Estimated by a model fitted to DFT

surrogate hybrid DFT (HSE06) gives Fe on Al's site next to Ti on Al's site in alpha-Al2O3 [R-3c] an Eb ((Fe_Al-Ti_Al)•• formed from Fe_Al• + Ti_Al•, > 0 is attractive) of -0.31 eV.
ML-predicted DFT (r2SCAN) gives Pᵢ diffusion in Cd1 Te1 [F4̄3m] (zinc-blende, charge state +1) a migration barrier of 0.58 eV.
surrogate hybrid DFT (HSE06) gives the (La_Ga + Ge_Ga) complex in monoclinic Ga₂O₃ an Eb ((Ge_Ga-La_Ga)• formed from Ge_Ga• + La_Ga×, > 0 is attractive) of 0.09 eV.
ML-predicted hybrid DFT (HSE06) predicts that Ba on Hf's site next to C on Hf's site in monoclinic HfO2 [P21/c] has an Eb ((Ba_Hf-C_Hf)′′′′′′ formed from Ba_Hf′′ + C_Hf′′′′, > 0 is attractive) of -0.51 eV.
ML-hybrid DFT (HSE06) gives Sc on Ga's site next to Sc on Zn's site in InGaZnO4 [P2/m] (an ordered alloy) an Eb ((Sc_Ga-Sc_Zn)• formed from Sc_Ga× + Sc_Zn•, > 0 is attractive) of 0.11 eV.
ML-hybrid DFT (HSE06) predicts that the (Nᵢ + Cᵢ) complex in rhombohedral perovskite LaAlO₃ has an Eb ((Cᵢ-Nᵢ)× formed from Cᵢ• + Nᵢ′, > 0 is attractive) of 1.71 eV.
ML-predicted hybrid DFT (HSE06) predicts that the (Sb_Zr + Al_Zr) complex in Hf1 O4 Zr1 [Pc] (atomically ordered alloy) (remark: shallow levels aren't counted) has a triple acceptor level (2-/3-) above Ev of 5.44 eV.
ML-hybrid DFT (HSE06) predicts that the (Nᵢ + Se_N) complex in wurtzite GaN [P6₃mc] (remark: shallow levels aren't counted) has a double donor level (2+/+) above Ev of 0.95 eV.
surrogate hybrid DFT (HSE06) predicts that the (Kᵢ + W_C) complex in 4H-SiC (remark: shallow levels aren't counted) has a triple donor level (3+/2+) below Ec of 1.85 eV.
surrogate hybrid DFT (HSE06) predicts that vacancy-mediated Cu diffusion on the Zn sublattice in Se1 Zn1 [F4̄3m] (zinc-blende, charge state -1) has a migration barrier of 1.5 eV.
estimated hybrid DFT (HSE06) predicts that the (O_N + Ge_B) complex in zinc-blende BN has an Eb ((Ge_B-O_N)′′ formed from Ge_B′ + O_N′, > 0 is attractive) of 3.1 eV.
estimated hybrid DFT (HSE06) gives the (N_O + Ga_Si) complex in sinoite (Si₂N₂O) (remark: shallow levels aren't counted) a double acceptor level (-/2-) below Ec of 3.21 eV.
surrogate hybrid DFT (HSE06) predicts that the (Lu_Hf + F_O) complex in Hf1 O4 Si1 [I4₁/amd] has an Eb (neutral pair from neutral constituents, > 0 is attractive) of 6.54 eV.
ML-hybrid DFT (HSE06) gives the (V_N + Be_Si) complex in beta-Si₃N₄ an Eb (neutral pair from neutral constituents, > 0 is attractive) of 4.9 eV.
surrogate hybrid DFT (HSE06) predicts that the (N_O + N_O) complex in hexagonal La₂O₃ [P3̄m1] (remark: shallow levels aren't counted) has a triple donor level (3+/2+) above Ev of 2.37 eV.
surrogate hybrid DFT (HSE06) gives the (Fᵢ + Ag_Si) complex in zinc-blende SiGe (atomically ordered alloy) (remark: shallow levels aren't counted) an acceptor level (0/-) above Ev of 0.48 eV.
surrogate hybrid DFT (HSE06) predicts that the (Sc_Mo + P_S) complex in molybdenite (MoS₂) [P6₃/mmc] has an Eb (neutral pair from neutral constituents, > 0 is attractive) of 0.36 eV.
estimated hybrid DFT (HSE06) predicts that the (Coᵢ + Lu_In) complex in bixbyite In₂O₃ (remark: shallow levels aren't counted) has a triple donor level (3+/2+) above Ev of 0.72 eV.
ML-hybrid DFT (HSE06) predicts that the (Mnᵢ + Ga_Ge) complex in rutile GeO₂ (remark: shallow levels aren't counted) has a double donor level (2+/+) above Ev of 1.6 eV.
ML-predicted hybrid DFT (HSE06) gives the (Fᵢ + P_O) complex in alpha-quartz SiO₂ [P3₂21] (remark: shallow levels aren't counted) an acceptor level (0/-) above Ev of 5.2 eV.
ML-hybrid DFT (HSE06) gives the (P_Al + Mo_Al) complex in wurtzite AlN an Eb ((Mo_Al-P_Al)• formed from Mo_Al× + P_Al•, > 0 is attractive) of 1.23 eV.